Machine-learning estimates for materials that may not exist:

| compound | method | remark | result |
|---|---|---|---|
| Pt3In on Si(110), with As segregation | ML-r2SCAN with HSE06 band edges | this method failed a lab check | electron barrier 0.53 eV |
| PdGa on InAs(001) | ML-r2SCAN | - | interface energy 0.88 J/m² |